triclinic BaLi₄Hg₇Ge₇Sb₁₆ [P1̄, triclinic] / ML-r2SCAN+rVV10 / vib. free energy (100 K) 12.9 meV per atom
monoclinic Gd₂B₂MoWO₁₂ [P2₁/c, monoclinic] / ML-r2SCAN+rVV10 / vib. free energy (100 K) 83.2 meV per atom